Surrogate-model predictions

Task: estimate the surrogate r2SCAN+rVV10 result for I4/mmm MoSi2(101) on Ia-3 Y2O3(110) (remark: this method failed a lab check: work of separation).
Answer: interfacial work of separation 1.4 J m-2

Q: What does surrogate r2SCAN+rVV10 give for a Ni (100)/Nb3B2 (111) stack?
A: The interfacial work of separation is 4.7 J m-2.

Task: estimate the surrogate r2SCAN+rVV10 result for C2/m NbSb2(20-1) on Cmcm HfSi2(010).
Answer: interfacial work of separation 2.5 J m-2

Task: estimate the surrogate r2SCAN+rVV10 result for ZnTiO3 (10−14) (ilmenite type) with an In (101) overlayer (remark: this method failed a lab check: a work of adhesion's change between two substrates).
Answer: interfacial work of separation 0.6 J m-2

Q: What does surrogate r2SCAN+rVV10 give for a Ru (0001)/CaSb2O6 (10-11) stack (remark: this method failed a lab check: work of separation)?
A: The interfacial work of separation is 1.7 J m-2.

Task: estimate the surrogate r2SCAN+rVV10 result for an YScO3 (100)/AgCl (110) stack.
Answer: interfacial work of separation 1.2 J m-2

Task: estimate the surrogate r2SCAN+rVV10 result for a Si2CN4 (100)/NaI (100) stack.
Answer: interfacial work of separation 0.5 J m-2

Task: estimate the surrogate r2SCAN+rVV10 result for an Y5Si3 (0001)/Cr2AlC (0001) stack.
Answer: interfacial work of separation 3.6 J m-2

Task: estimate the surrogate r2SCAN+rVV10 result for a Zr5Al3C (10-11)/RbSmSe2 (10-14) stack (remark: this method failed a lab check: work of separation).
Answer: interfacial work of separation 1.5 J m-2

Q: What does surrogate r2SCAN+rVV10 give for a V2O5 (001)/LiCl (100) stack?
A: The interfacial work of separation is 0.2 J m-2.

Q: What does surrogate r2SCAN+rVV10 give for an YSi (001)/Bi2O2Se (112) stack (remark: this method failed a lab check: work of separation)?
A: The interfacial work of separation is 2 J m-2.

Task: estimate the surrogate r2SCAN+rVV10 result for a CuAu3 (110)/SrHfO3 (001) stack (remark: this method failed a lab check: work of separation).
Answer: interfacial work of separation 1.5 J m-2

Q: What does surrogate r2SCAN+rVV10 give for a Pd2B (101)/YbIn (110) stack?
A: The interfacial work of separation is 3.1 J m-2.

Task: estimate the surrogate r2SCAN+rVV10 result for a Hf2Si (001)/BP (100) stack (remark: this method failed a lab check: work of separation).
Answer: interfacial work of separation 5 J m-2

Q: What does surrogate r2SCAN+rVV10 give for a RbHoSe2 (11-20)/SrSi6N8 (010) stack?
A: The interfacial work of separation is 1 J m-2.

Task: estimate the surrogate r2SCAN+rVV10 result for a Rb2O (111)/Sb2Se3 (100) stack.
Answer: interfacial work of separation 0.3 J m-2

Q: What does surrogate r2SCAN+rVV10 give for a Pd (100)/Zr (10-11) stack?
A: The interfacial work of separation is 5.3 J m-2.

Q: What does surrogate r2SCAN+rVV10 give for a SrMg (110)/AgLaOS (102) stack (remark: this method failed a lab check: work of separation)?
A: The interfacial work of separation is 1.3 J m-2.

Q: What does surrogate r2SCAN+rVV10 give for a PdGe (101)/Y4C5 (010) stack?
A: The interfacial work of separation is 2.4 J m-2.

Q: What does surrogate r2SCAN+rVV10 give for a K2PtCl4 (111)/BaBr2 (101) stack?
A: The interfacial work of separation is 0.3 J m-2.

Q: What does surrogate r2SCAN+rVV10 give for a NbB2 (0001)/HfH2 (112) stack?
A: The interfacial work of separation is 3.4 J m-2.

Task: estimate the surrogate r2SCAN+rVV10 result for a TmMg (110)/Ti5Te4 (110) stack.
Answer: interfacial work of separation 1.6 J m-2

Task: estimate the surrogate r2SCAN+rVV10 result for a MnIr (112)/CdF2 (110) stack (remark: this method failed a lab check: work of separation).
Answer: interfacial work of separation 1.9 J m-2

Q: What does surrogate r2SCAN+rVV10 give for an Au (111)/Hf3Ge2 (100) stack?
A: The interfacial work of separation is 3.4 J m-2.

Q: What does surrogate r2SCAN+rVV10 give for MoC (10−10) (tungsten carbide type) with a Pt (001) overlayer (remark: this method has passed no lab check, and failed one on pairs that react)?
A: The interfacial work of separation is 4.7 J m-2.

Task: estimate the surrogate r2SCAN+rVV10 result for an AuSn4 (110)/SnO2 (110) stack (remark: this method failed a lab check: work of separation).
Answer: interfacial work of separation 1.2 J m-2

Q: What does surrogate r2SCAN+rVV10 give for Fm-3m InTe(100) on P213 CoSi(111)?
A: The interfacial work of separation is 1.9 J m-2.

Q: What does surrogate r2SCAN+rVV10 give for I41md NbP(101) on R-3m PtCoO2(11-20)?
A: The interfacial work of separation is 2.8 J m-2.

Q: What does surrogate r2SCAN+rVV10 give for a Zr (0001)/BaS (100) stack (remark: this method failed a lab check: work of separation)?
A: The interfacial work of separation is 1.2 J m-2.

Task: estimate the surrogate r2SCAN+rVV10 result for a MnAs (10-10)/NbSe2 (0001) stack.
Answer: interfacial work of separation 0.5 J m-2

Task: estimate the surrogate r2SCAN+rVV10 result for a V (110)/NiAs (10-11) stack.
Answer: interfacial work of separation 4.1 J m-2

Q: What does surrogate r2SCAN+rVV10 give for Fm-3m Rh(111) on Fm-3m Pt(111)?
A: The interfacial work of separation is 4.3 J m-2.